The following values are all machine-learning estimates of the named functional's results, rather than calculations or measurements. Some random noise has been added.

Here the film-substrate work of separation (including relaxation, with the impurity remaining on the surface where it is more stable) for the magnesium(0001)/titanium monoboride (101) (FeB structure) interface with 9.5 F atoms per square nanometre (remark: not checked against measurements) is given by ML-predicted DFT (r2SCAN) as 2.24 J m⁻².
Result for the platinum(111)/calcium fluoride (111) (fluorite structure) interface with F at a dose of 1.3e15 cm^-2 (remark: this method failed a lab check: a work of adhesion's change between two substrates), ML-predicted r2SCAN+rVV10 level, work of adhesion (energy per area to part the interface into relaxed surfaces, leaving the impurity where the energy is lower): 0.40 J m⁻².
Property: relaxed work of separation (cost per unit area of detaching the film, with the impurity on the more favourable face); system: molybdenum(110) deposited over H at 0.33 monolayer coverage on Mo-ended dimolybdenum boride (001) (CuAl2 structure) (remark: this method has passed no lab check, and failed one on pairs that react); ML-predicted r2SCAN+rVV10 value: about 4.8 J m⁻².
Q: What is the ML-predicted DFT (r2SCAN) relaxed work of separation for a film of chromium(110) on Pb-ended lead titanate (100) (tetragonal perovskite structure) with a sheet density of 1.1e15 F atoms per cm² at the interface (remark: not checked against measurements)? A: 0.5 J m⁻².
Next is the Al3Sc(111)/PtCoO2(01-12) (delafossite structure) interface with 9.1 atoms of N per square nanometre (remark: not checked against measurements), where ML-predicted DFT (r2SCAN) puts the interfacial work of separation (both surfaces relaxed, impurity retained by the one that binds it more strongly) at 2.7 J m⁻².
System: an overlayer of potassium(110) on tungsten disilicide (001) (molybdenum disilicide structure) with 2.17 ML of Ti at the buried interface (remark: this method has passed no lab check, and failed one on pairs that react); functional: ML-predicted r2SCAN+rVV10; relaxed interfacial work of separation: about 1.08 J m⁻².
In the case of the lead(001)/Si-ended trimolybdenum silicide (110) (A15 structure) boundary decorated with 6.0e14 atoms/cm² of C (remark: not checked against measurements), the relaxed interfacial work of separation from ML-predicted DFT (r2SCAN) is 0.94 J m⁻².
This section concerns the ruthenium(0001)/hafnium oxide (001) (baddeleyite structure) stack with 8.8e14 H atoms per square centimetre between the layers (remark: this method failed a lab check: a work of adhesion's change between two substrates), whose work of separation (relaxed separated slabs minus the joined interface, per unit area, with the impurity on its preferred side) in ML-predicted r2SCAN+rVV10 is 1.2 J m⁻².
For hafnium oxide (-111) (baddeleyite structure) coated with copper(001), with Cl at 3/4 monolayer coverage at the boundary (remark: not checked against measurements), we find the ML-predicted DFT (r2SCAN) relaxed separation work (lower of the values for leaving the impurity on the film or on the substrate) to be 0.7 J m⁻².
Modelling silicon nitride (0001) (α-silicon nitride structure) coated with rhodium(111), with B at a dose of 1.9e14 cm^-2 at the boundary (remark: not checked against measurements) with ML-predicted DFT (r2SCAN), one finds that the impurity-modified work of separation is 2.0 J m⁻².
In this work, the relaxed separation work (lower of the values for leaving the impurity on the film or on the substrate) for gallium(010) on thorium dioxide (110) (fluorite structure) with 0.58 ML of Mg where the two meet (remark: not checked against measurements) at the ML-predicted DFT (r2SCAN) level is about 1.2 J m⁻².
For the interface between aluminum(001) and Ti-ended titanium diboride (0001) (aluminium diboride structure) containing 12.6 atoms of Mg per square nanometre (remark: not checked against measurements), the impurity-modified work of separation expected from ML-predicted DFT (r2SCAN) is 1.7 J m⁻².
Within the ML-predicted DFT (r2SCAN) approximation, the separation energy per unit area (after relaxation, impurity kept on the side that minimizes the energy) for CuPd(110)/Hf-ended strontium hafnate (101) (orthorhombic perovskite structure) with P impurities at 7.5e14 cm⁻² between film and substrate (remark: not checked against measurements) takes the value 0.5 J m⁻².
Estimated work of separation (relaxed separated slabs minus the joined interface, per unit area, with the impurity on its preferred side) for a layer of gold(111) on a substrate of ruthenium dioxide (100) (rutile structure) with Zr impurities at 1.0e15 cm⁻² sandwiched between them (remark: not checked against measurements) (ML-predicted DFT (r2SCAN)): 1.3 J m⁻².
Applied to an overlayer of antimony(0001) on tantalum disilicide (10-11) (C40 structure) with O at 0.50 monolayer coverage at the buried interface (remark: this method has passed no lab check, and failed one on pairs that react), ML-predicted r2SCAN+rVV10 gives the relaxed separation energy per unit area as 0.6 J m⁻².
